Estimates from a network trained on simulations:

ML-r2SCAN meta-GGA run on amorphous 70.1SiO₂–18.8Ta₂O₅–11Al₂O₃ (mol%) (remark: a learned potential made the glass) finished: predicted E_g (with band tails) = 3.80 eV
ML-HSE06 hybrid DFT run on a-Ge₀.₈₈Al₀.₁₂O₁.₄₃₅N₀.₃₃₇ (remark: a learned potential made the glass) finished: predicted E_g (with band tails) = 3.76 eV